CrIn$_7$Si$_4$S$_{24}$ (space group R3, no. 146); ML-r2SCAN and r2SCAN+rVV10; static dielectric constant 10.6
amorphous SiO$_2$/HfO$_2$ gate stack with 50% In–50% Lu oxide dipole layer; ML-DFT-r2SCAN (remark: a learned potential made the glass; this method failed a lab check; the HfO2 is largely crystalline); threshold shift -0.171 V
InGaP$_2$(001) [P$\bar{4}$m2] [zincblende (100)] on a ZnSe(110) [F$\bar{4}$3m] substrate; ML-r2SCAN+rVV10 (remark: this method failed a lab check); work of separation 0.81 J/m²
Mn(NH$_3$)$_2$I$_2$ (space group C2/m, no. 12), neutral V$_{N}$, N-rich limit; ML-DFT-r2SCAN; formation energy 2.43 eV
Zr$_7$TiAl$_6$O$_{25}$ (space group Fd$\bar{3}$m, no. 227); ML-r2SCANh; electronic permittivity 4.29
Ti$_3$V$_2$As$_5$ (space group R$\bar{3}$c, no. 167), neutral Vac$_{As}$, As-rich limit; ML-DFT-r2SCAN; formation energy 3.04 eV
GaSiSe$_3$ (space group P$\bar{3}$1m, no. 162); ML-r2SCAN+rVV10; mean lattice thermal conductivity with one isotope of each element at 300 K by the Boltzmann equation in r2SCAN 2.32 W/(m K)
H-terminated diamond(111) covered by YSi; ML-DFT-r2SCAN; interface energy 0.19 J/m²